Machine-learning estimates, not calculations

{"compound": "Ag(001) on CaWO4(001) (scheelite structure)", "method": "estimated r²SCAN+rVV10", "remark": "this method failed a lab check: a work of adhesion's change between two substrates", "work of separation [J/m²]": 0.5}